## bilayer TaSe2 (group 160)
ML-r2SCAN+rVV10 results
remark: this method failed a lab check
W_sep: 0.36 J/m^2

## scandium hafnium titanium oxide Sc₈Hf₃Ti₅O₂₈ [P1, No. 1]
ML-r2SCANh results
static dielectric constant ε_0: 31

## manganese titanium sulfide MnTiS₄ [C2/m, No. 12], 300 K
ML-r2SCAN+rVV10 results
isotopically pure κ_ph: 10 W m⁻¹ K⁻¹

## yttrium iron cobalt silicide Y₂FeCoSi₂ [P-4m2, No. 115], neutral vacancy on the silicon sublattice (V_Si), Si-rich regime
ML-DFT (r2SCAN) results
defect formation enthalpy ΔH_f: 3.7 eV

## a-(PbO)₀.₇₇(SiO₂)₀.₁₃(HfO₂)₀.₁
ML-r2SCAN+rVV10 results
remark: a learned potential made the glass
elastic modulus: 37 GPa

## La₂GeSe(010) surface [Cmcm, No. 63]
ML-RPBE results
ΔE_H (RPBE): 0.0 eV

## MgCe₂N₂Se₂ [C2/m, No. 12], 300 K
ML-DFT (r2SCAN) results
isotopically pure κ_ph: 5 W m⁻¹ K⁻¹

## actinium bismuth cadmium oxide AcBiCd₂O₆ [R3, No. 146]
ML-DFT (r2SCAN) results
bulk modulus K: 120 GPa

## amorphous Si55Al20Y15B10 oxynitride with 28% N
ML-DFT (r2SCAN) results
remark: a learned potential made the glass
low-frequency dielectric constant: 8

## a-B₀.₆₄Si₀.₂₃Al₀.₁₃O₁.₅N₀.₀₈
ML-DFT (r2SCAN) results
remark: a learned potential made the glass
low-frequency dielectric constant: 3.9

## manganese platinum telluride Mn₂PtTe [I4/mmm, No. 139]
ML-r2SCAN+D4 results
ΔH_f: -0.4 eV/atom

## Pd₃Au₈In intermetallic [P3m1, No. 156]
ML-DFT (r2SCAN) results
predicted band gap E_g: 0.0 eV

## KTa₀.₅Sb₀.₅O₃–calcium stannate heterointerface, coherently strained to (001)-oriented YGa₀.₂₅Lu₀.₇₅O₃
an ML model of a dielectric-dependent hybrid + SOC results
remark: this method failed a lab check
barrier height for electrons going from KTa₀.₅Sb₀.₅O₃ to CaSnO₃: -0.4 eV

## CsAgGeF6 [Pm]
ML-hybrid DFT (HSE06) results
predicted band gap E_g: 5.0 eV

## Mo₁₉P₅H₁₆(112) surface [P-4m2, No. 115]
ML-RPBE results
ΔE_O (RPBE): -0.7 eV

## Cu(001) on TiN(110) (rock salt structure)
ML-r2SCAN+rVV10 results
remark: this method failed a lab check
ideal work of separation: 2.8 J/m^2